Surrogate-model predictions for known or invented materials

| Compound | Space group | System | Theory | Remark | Transition level above valence band (0/-1) [eV] |
|---|---|---|---|---|---|
| Ba<sub>2</sub>Si<sub>5</sub>N<sub>8</sub> | Pmn2<sub>1</sub> | nitrogen-on-silicon antisite defect | ML-DD-RSH-CAM | further charges may be stable | 3.26 |
| ordered GaSb<sub>0.25</sub>As<sub>0.75</sub> | P-43m | magnesium replacing gallium | ML-r2SCAN+rVV10 with HSE06 band edges | further charges may be stable | 0.03 |
| germanium diphosphide | C2/c | missing germanium atom | ML-r2SCAN with HSE06 band edges | further charges may be stable | 1.08 |
| ordered Cd<sub>0.5</sub>Zn<sub>0.5</sub>Se | Pmn2<sub>1</sub> | scandium replacing cadmium | ML-hybrid DFT (HSE06) | further charges may be stable | 2.18 |